Calculated results with some random noise added

A complex of a Zn atom occupying a Ga site and a vacant As site in zinc-blende GaAs was studied in approximate HSE06 (remark: v_As can rearrange into a lower defect), where its pair binding energy at total charge +2 equals 1.14 eV.

Within approximate HSE06, Mg substituting for Ga next to substitutional Zn on the Ga site in β-Ga2O3 is found to have a -1/-2 ionization level above the VBM of 1.86 eV.

Mg replacing a Zr atom beside Ca substituting for Zr in m-ZrO2 was studied in approximate HSE06 (remark: the host may rearrange around Ca_Zr–Mg_Zr(0); the host may rearrange around Ca_Zr(0); the host may rearrange around Mg_Zr(+2)), where its binding energy (positive if they attract) (Fermi level at the host's own trapped hole's level) equals 0.3 eV.

Within approximate r2SCAN, Mn interstitial with charge +3 in La2O3 (P-3m1) (hexagonal, unpaired electrons: 4) (remark: The lowest form's or the saddle's largest moves, in the smaller cell and then in HSE06, add up to over 0.8 Å, so HSE06's value is less sure) is found to have a migration barrier (within the (0 0 1) plane) of 1.03 eV.

N on O's site next to a vacancy of Al in θ-Al2O3 was studied in approximate HSE06 (remark: N_O–v_Al can rearrange into a lower defect), where its E_B (neutral) equals 3.22 eV.

Within approximate HSE06, Sr substituting for Hf paired with interstitial H at nearest-neighbour distance in monoclinic HfO2 (P21/c) is found to have a -1/-3 thermodynamic level (from VBM) of 4.27 eV.

A vacant aluminum site in wurtzite AlN was studied in approximate HSE06 (remark: v_Al can rearrange into a lower defect), where its transition level above valence band (0/-1) equals 1.87 eV.

An extra H atom between lattice sites as a nearest neighbour of a single Zr vacancy in Hf0.5Zr0.5O2 in hafnia's polar orthorhombic form, with Hf and Zr in alternate (001) planes was studied in approximate HSE06 (remark: v_Zr can rearrange into a lower defect), where its energy lowering upon pairing, v_Zr(-2) + H_i(+1) → v_Zr–H_i(-1) equals 2.55 eV.

Within approximate r2SCAN, interstitial Sb in charge state +1 in C (Fd-3m) (diamond-cubic, unpaired electrons: 2) (remark: The final single points moved r2SCAN's barrier by +0.16 eV, so it depends on the k-points, or on which electronic state a run finds; If the spin changes on the way, to 0 unpaired electrons, the barrier in r2SCAN could be as low as 5.20 eV; If the spin changes on the way, to 0 unpaired electrons, the barrier in HSE06 could be as low as 5.27 eV) is found to have a kinetic barrier to long-range diffusion (in all three dimensions) of 6.27 eV.

Within approximate HSE06, the C_S substitutional defect with a single Ta atom replacing W as its nearest neighbour in 2H-WS2 is found to have a transition level for -1/-2 relative to the VBM of 1.01 eV.

Within approximate HSE06, C on N's site next to C on N's site in h-BN (P63/mmc) is found to have a complex binding energy for total charge -2 of -1.45 eV.

The H_i-H_i complex in cubic BAs was studied in approximate HSE06, where its fixed-charge binding energy (q = 0) equals 2.77 eV.

Interstitial N beside C on the Si site in 4H-SiC was studied in approximate HSE06 (remark: C_Si–N_i(-1) can rearrange into a lower defect; C_Si–N_i can rearrange into a lower defect; N_i can rearrange into a lower defect), where its binding energy (Fermi level at the conduction band's bottom) equals 1.89 eV.

Vacancy-mediated Na diffusion in CaF2 (Fm-3m) (fluorite-type, on Ca's site, paired with a vacancy of Ca, charge -3) was studied in approximate r2SCAN (remark: The guest and the vacancy have formal charges of one sign, so they may repel, and be kept together only by the definition), where its diffusion barrier (in all three dimensions) equals 2.3 eV.

Within approximate HSE06, Ca on Ga's site next to F on N's site in wurtzite GaN (P63mc) is found to have a binding energy (positive if they attract) (between neutral defects) of 3.55 eV.

An empty O lattice site and the As-on-Ge substitution side by side in rutile GeO2 was studied in approximate HSE06, where its ε(+1/-1) − E_V equals 3.64 eV.

Ge_Mo + V_Mo complex in Mo (Im-3m) (bcc) was studied in approximate r2SCAN, where its migration barrier (in all three dimensions) equals 1.26 eV.

Within approximate HSE06, N on O's site next to interstitial Zn in wurtzite ZnO is found to have a fixed-charge binding energy (q = +2) of 0.16 eV.

The 1NN complex of one Al atom in place of a host Ti atom with substitutional Nb on the Ti site in rutile TiO2 was studied in approximate HSE06 (remark: sensitive to the host's soft mode), where its 0/-1 ionization level above the VBM equals 3.6 eV.

Within approximate HSE06, B on Si's site next to interstitial F in α-quartz SiO2 (P3221) (remark: B_Si–F_i(0) can rearrange into a lower defect; B_Si–F_i can rearrange into a lower defect; F_i(+1) can rearrange into a lower defect; F_i can rearrange into a lower defect) is found to have an equilibrium binding energy at the valence band's top of 1.38 eV.

Within approximate r2SCAN, Cl migration by the interstitial mechanism in ZrSiO4 (I41/amd) (zircon-type, charge +1) is found to have an activation energy for migration (along [0 0 1]) of 0.2 eV.

A complex of Cl at an O site and Zn at a Cu site in cuprite Cu2O was studied in approximate HSE06, where its binding energy (positive if they attract) (between neutral defects) equals 1.24 eV.

A complex of the In vacancy and a F atom at an interstitial site in bixbyite In2O3 was studied in approximate HSE06 (remark: v_In–F_i(-2) can rearrange into a lower defect; the host may rearrange around v_In–F_i(-2); v_In–F_i(-4) may not be converged; v_In–F_i can rearrange into a lower defect; at or just beyond a band edge in HSE06), where its -2/-4 transition level relative to the CBM (downward) equals 0.07 eV.

Li at a site normally held by Zn as a nearest neighbour of the W-on-In substitution in InGaZnO4 (P2/m) (an ordered alloy) was studied in approximate HSE06, where its position of the +2/+1 level above the VBM equals 2.25 eV.